Surrogate-model predictions

With surrogate HSE06, we obtain for fluorine substituting for oxygen paired with rhenium substituting for hafnium in monoclinic HfO2 (remark: shallow levels aren't counted) a transition level above valence band (-1/-2) of 5.39 eV.
Calculations on a complex of gallium in place of one carbon atom and substitutional gallium on the carbon sublattice in 4H-SiC with ML-estimated HSE06 (remark: shallow levels aren't counted) yield a location of ε(0/-1) above the valence band edge of 1.62 eV.